Estimated by a model fitted to DFT

{"formula": "cubic LaNi2 (110) covered by hcp osmium (10-11)", "xc": "surrogate r2SCAN+rVV10", "work of separation [J/m²]": 4.32}
{"formula": "P63/mmc Ru(10-11) on P6/mmm TaB2(10-11)", "xc": "surrogate r2SCAN+rVV10", "work of separation [J/m²]": 4.62}
{"formula": "β-Mo2N (100) covered by orthorhombic hafnium disilicide (010)", "xc": "surrogate r2SCAN+rVV10", "work of separation [J/m²]": 3.58}
{"formula": "cubic yttrium hexaboride (111) covered by cubic lanthanum hexaboride (111)", "xc": "surrogate r2SCAN+rVV10", "work of separation [J/m²]": 3.39}